compound; space group; case; method; remark; result
Sr₂Cu₂S₃; C2/m; -; ML-r2SCAN meta-GGA; -; shear modulus μ 25.7 GPa
Si₁₈Sb₁₁Se₆₀Te₁₁ glass; -; -; an ML model of a learned potential; -; specific mass 4.05 g cm⁻³
Cu3Au(111) on MoSi2(001) (molybdenum disilicide structure); -; -; ML-r²SCAN+rVV10; this method failed a lab check; work of interfacial separation per unit area 3.01 J/m^2
W(110)–PdCoO₂(011̄2) interface; -; -; ML-r²SCAN+rVV10; this method failed a lab check; work of interfacial separation per unit area 3.54 J/m^2
MnSiO₃; P1̄; (121̄) slab, from the bulk band edges; ML-HSE06 hybrid DFT; -; E_vac − E_VBM 6.86 eV
amorphous Si67B29Fe4 oxide; -; -; ML-r²SCAN+rVV10; a learned potential made the glass; formation energy -2.85 eV/atom
Ni₃InB₆O; R3m; -; ML-r2SCAN meta-GGA; -; shear modulus μ 87 GPa
cubic double perovskite Sr₂ZnWO₆; -; Vac_O×, O-rich; ML-r2SCAN meta-GGA; -; defect formation energy 5.52 eV
GaAsSb (93.75% Sb)/GaAsSb (68.75% Sb), strained to GaSb (110); -; -; ML-HSE06 + SOC; this method failed a lab check; conduction band step from the first layer to the second layer -0.35 eV
Na2PdCl4; P4/ncc; (102) surface, from the bulk band edges; ML-HSE06 hybrid DFT; -; E_vac − E_VBM 7.28 eV
Fr₂HfAlIn₆Pb; Pbcn; -; ML-r2SCAN meta-GGA; -; predicted band-gap energy 0.00 eV
LiCu₇In₈S₁₆; I4̄; -; ML-r2SCAN meta-GGA; without LO-TO splitting; maximum zone-center phonon frequency (no LO-TO splitting) 361 cm⁻¹
In2Nb6VCl18; R-3; -; ML-r²SCAN+U; without LO-TO splitting; maximum zone-center phonon frequency (no LO-TO splitting) 366 cm⁻¹
Mg₃Ti₃CrC₄; P4₂/mnm; -; ML-r2SCAN meta-GGA; without LO-TO splitting; maximum zone-center phonon frequency (no LO-TO splitting) 725 cm⁻¹
Co2MnV3(PO4)6; P1; (1-10) surface, from the bulk band edges; ML-HSE06 hybrid DFT; -; E_vac − E_VBM 7.33 eV
WPd₂Si₃; Cmmm; -; ML-r2SCAN meta-GGA; -; formation energy -0.27 eV/atom